ML-PBEsol predicts that Ga3BaO [Pm-3m] has an intrinsic resistivity at 300 K of 35.7 μΩ cm.
ML-HSE06 predicts that amorphous As56Mg44 oxynitride with 12% N (remark: a learned potential made the glass) has a predicted bandgap energy with band tails included of 3.97 eV.
ML-PBE0 gives Ag7ZnAu8Cl32 [I422] a heat of formation of -0.54 eV/atom.
ML-r2SCAN+rVV10 gives single-layer BiOBr on a PtTe2 electrode an unrelaxed separation energy per unit area of 0.22 J/m².